Task: estimate the ML-r2SCAN meta-GGA result for AlBa12Si2Zn12 [P-1].
Answer: modulus of rigidity (G) 12.4 GPa

Q: What does ML-r2SCAN+rVV10 give for S2Se [P21/m] (T/K = 300)?
A: The lattice thermal conductivity κl in the absence of isotopic disorder is 1.64 W/m·K.

Task: estimate the ML-r2SCAN with HSE06 band edges result for interstitial Si (Si_i) in Ga2SiTe [I-42d] (defect formation energy minimized over growth conditions) (remark: further charges may be stable).
Answer: formation energy (EF = Eg/2) 3.14 eV

Task: estimate the ML-r2SCAN with HSE06 band edges result for copper-site holmium in CuWO3F2 [Cmcm] (growth conditions most conducive to defect formation) (remark: further charges may be stable).
Answer: formation energy (EF = Eg/2) 0.77 eV

Task: estimate the ML-r2SCAN with hybrid band edges result for amorphous Al2Ti2O7 on monolayer MoSe2 (remark: a learned potential made the glass; this method failed a lab check).
Answer: ΔEc (Al2Ti2O7 relative to MoSe2) 0.57 eV

Q: What does ML-r2SCAN on a learned potential's paths give for Sn_i diffusion in Mn3Sn10 [P63/mmc] (path: the easiest)?
A: The migration barrier is 0.33 eV.

Task: estimate the ML-r2SCAN+rVV10 result for ScPd2 [Cmmm].
Answer: compression modulus 147 GPa

Task: estimate the ML-r2SCAN with HSE06's shift result for amorphous As37Ge37Te26 (remark: a learned potential made the glass; this method failed a lab check).
Answer: predicted band gap energy by the Tauc method 0.44 eV

Task: estimate the ML-r2SCAN+U result for Ca4Cu3O18Sn3Sr2 [P-4m2].
Answer: heat of formation -1.99 eV atom⁻¹

Q: What does ML-r2SCAN meta-GGA give for AlF4HRb2 [P4/mmm]?
A: The heat of formation is -2.89 eV atom⁻¹.

Task: estimate the ML-r2SCAN+rVV10 result for the (001) facet of NaS2Sc [I-42d] (from the bulk band edges).
Answer: VBM depth below vacuum 6.22 eV

Task: estimate the ML-r2SCAN+rVV10 with HSE06 band edges result for the Sb(0001)–Sr-ended SrHfO3(101) (orthorhombic perovskite type) interface.
Answer: n-type barrier height 3.75 eV

Task: estimate the ML-r2SCAN with HSE06's shift result for amorphous Mo44Ti28Ta28 oxide (remark: a learned potential made the glass; this method failed a lab check).
Answer: predicted band gap energy by the Tauc method 4.02 eV

Task: estimate the ML-r2SCAN+rVV10 result for HfO2–SiO2–P2O5 glass (62.5 mol% HfO2, 33.3 mol% SiO2, 4.2 mol% P2O5) (remark: a learned potential made the glass).
Answer: modulus of elasticity in tension 101 GPa

Q: What does ML-r2SCAN+rVV10 give for amorphous Te57Al43 oxide (remark: a learned potential made the glass)?
A: The formation energy is -1.89 eV atom⁻¹.

Task: estimate the ML-r2SCAN+rVV10 result for P6/mmm LaGa2(10-11) on Pmna PdP2O6(210) (remark: this method failed a lab check).
Answer: W_sep 2.24 J m-2

Q: What does ML-r2SCAN meta-GGA give for Dy2Ge4Tm3 [P21/c]?
A: The modulus of rigidity (G) is 49 GPa.

Q: What does ML-r2SCAN+rVV10 with HSE06 band edges give for the Bi2Te3 monolayer/Ru(11-20) interface (remark: this method failed a lab check)?
A: The n-type barrier height is -0.52 eV.

Task: estimate the ML-r2SCAN+rVV10 with HSE06 band edges result for the hexagonal CdS(11-20)/Ba2PdF6(100) interface.
Answer: valence band offset (CdS relative to Ba2PdF6) 1.53 eV

Q: What does ML-r2SCAN meta-GGA give for In2Pd3Sr [P6/mmm]?
A: The modulus of rigidity (G) is 43.4 GPa.

Q: What does ML-r2SCAN meta-GGA give for NaO4ScZn2 [R-3m]?
A: The compression modulus is 125 GPa.

Q: What does ML-r2SCAN meta-GGA give for the AuAg/a-HfO2 interface (remark: a learned potential made the glass; this method failed a lab check)?
A: The WF_eff is 4.35 eV.

Q: What does ML-r2SCAN meta-GGA give for BiCo3Sc3 [Cmcm]?
A: The compression modulus is 89 GPa.

Q: What does ML-r2SCAN+rVV10 give for CsH2N [P21/m] (remark: without LO-TO splitting)?
A: The highest phonon wavenumber at q = 0 (without LO–TO splitting) is 3630 cm-1.